Q: What does ML-r²SCAN+rVV10 with HSE06 band edges give for Fm-3m ZrN(100) on Fm-3m CdO(100) (remark: this method failed a lab check)?
A: The Schottky barrier Φn is -1.07 eV.

Q: What does ML-DFT-HSE06 give for a (01-12) slab of SrSn4(VO4)6 [R-3] (from the bulk band edges)?
A: The E_vac − E_VBM is 9.79 eV.

Q: What does ML-r²SCAN+rVV10 give for C4H10Bi [P-1]?
A: The formation energy per atom is -0.07 eV/atom.

Q: What does ML-r²SCAN+D3 give for Ga7Sb24Te69 glass (at.%) (remark: a learned potential made the glass)?
A: The energy of formation (E_form) is -0.03 eV/atom.

Q: What does ML-DFT-HSE06 give for a P vacancy in Zn2Si2Sb3P [C2] (remark: further charges may be stable)?
A: The (0/−) CTL above the VBM is 0.45 eV.

Q: What does an ML model of a dielectric-dependent hybrid + SOC give for a PbTi0.5Zr0.5O3/Ba0.5Pb0.5Hf0.75Ti0.25O3 heterostructure on LaScO3(001) (remark: this method failed a lab check)?
A: The conduction band step from PbZr0.5Ti0.5O3 to Ba0.5Pb0.5Hf0.75Ti0.25O3 is 0.18 eV.

Q: What does ML-r²SCAN+rVV10 with HSE06 band edges give for monolayer α-In2Se3 (octahedral In down) on Mo(110) (remark: this method failed a lab check)?
A: The Schottky barrier Φn is 0.19 eV.

Task: estimate the ML-DFT-r2SCAN result for a (101) slab of Hf2Ti5Al4POs [Pnma].
Answer: workfunction 4.00 eV

Q: What does ML-RPBE give for a (100) slab of La2AlWN5 [I4mm]?
A: The Ead of O using RPBE is -0.30 eV.

Task: estimate the ML-r²SCAN+rVV10 result for R-3m YOF(0001) on I4/mcm SrS2(100), fit 2 (remark: this method failed a lab check).
Answer: ideal work of separation 0.57 J/m²

Q: What does ML-DFT-r2SCAN give for the WY/HfO2 interface (remark: a learned potential made the glass; this method failed a lab check)?
A: The effective work function of the metal on the dielectric is 3.29 eV.

Task: estimate the ML-r²SCAN+rVV10 with HSE06 band edges result for monolayer InSe on PdTe2 (remark: this method failed a lab check).
Answer: Schottky barrier Φn 0.66 eV

Q: What does ML-DFT-r2SCAN give for a (111) slab of Mg2Zn2Ga3 [C2/m]?
A: The workfunction is 3.97 eV.

Task: estimate the ML-r²SCAN+rVV10 result for Sr6SeS5 [C2/m] (remark: without LO-TO splitting).
Answer: maximum zone-center phonon frequency (no LO-TO splitting) 243 1/cm

Task: estimate the ML-r²SCAN+rVV10 result for bilayer NiFeSe3 (remark: this method failed a lab check).
Answer: W_sep 0.446 J/m²

Task: estimate the ML-DFT-HSE06 result for a (001) slab of Y2GeS5 [P2_1/c] (from the bulk band edges).
Answer: E_vac − E_VBM 6.73 eV